{"compound": "BaHf3Nb4O17", "space_group": "Cmcm", "method": "ML-r2SCAN shifted to the HSE06 gap", "absorption threshold for vertical transitions at α = 1 μm⁻¹ [eV]": 4.63}